Neural-network predictions for materials that may not exist.

1. BL CuBr<sub>2</sub>: ML-r²SCAN+rVV10 (remark: this method failed a lab check) energy per unit area required to separate the layers 0.219 J m-2
2. BL MgSeTe<sub>3</sub>: ML-r²SCAN+rVV10 (remark: this method failed a lab check) energy per unit area required to separate the layers 0.325 J m-2
3. BL GaTe: ML-r²SCAN+rVV10 (remark: this method failed a lab check) energy per unit area required to separate the layers 0.232 J m-2
4. BL CoI<sub>2</sub>: ML-r²SCAN+rVV10 (remark: this method failed a lab check) energy per unit area required to separate the layers 0.217 J m-2
5. BL NaAuI<sub>4</sub>O<sub>12</sub>: ML-r²SCAN+rVV10 (remark: this method failed a lab check) energy per unit area required to separate the layers 0.665 J m-2
6. BL CaCl<sub>2</sub>(H<sub>2</sub>O)<sub>2</sub>: ML-r²SCAN+rVV10 (remark: this method failed a lab check) energy per unit area required to separate the layers 0.410 J m-2
7. BL TaF<sub>4</sub>: ML-r²SCAN+rVV10 (remark: this method failed a lab check) energy per unit area required to separate the layers 0.444 J m-2
8. bilayer TaPt2Se3: ML-r²SCAN+rVV10 (remark: this method failed a lab check) energy per unit area required to separate the layers 0.381 J m-2
9. BL CaCl<sub>3</sub>: ML-r²SCAN+rVV10 (remark: this method failed a lab check) energy per unit area required to separate the layers 0.217 J m-2
10. BL AgCSO<sub>3</sub>F<sub>3</sub>: ML-r²SCAN+rVV10 (remark: this method failed a lab check) energy per unit area required to separate the layers 0.147 J m-2
11. BL FeI<sub>3</sub>: ML-r²SCAN+rVV10 (remark: this method failed a lab check) energy per unit area required to separate the layers 0.215 J m-2
12. bilayer NbRuTe4: ML-r²SCAN+rVV10 (remark: this method failed a lab check) energy per unit area required to separate the layers 0.372 J m-2
13. BL MnCoTe<sub>4</sub>: ML-r²SCAN+rVV10 (remark: this method failed a lab check) energy per unit area required to separate the layers 0.512 J m-2
14. bilayer MoZnTeO6: ML-r²SCAN+rVV10 (remark: this method failed a lab check) energy per unit area required to separate the layers 0.539 J m-2
15. BL YTe<sub>2</sub>S: ML-r²SCAN+rVV10 (remark: this method failed a lab check) energy per unit area required to separate the layers 0.390 J m-2
16. BL NbS<sub>2</sub>I<sub>2</sub>: ML-r²SCAN+rVV10 (remark: this method failed a lab check) energy per unit area required to separate the layers 0.225 J m-2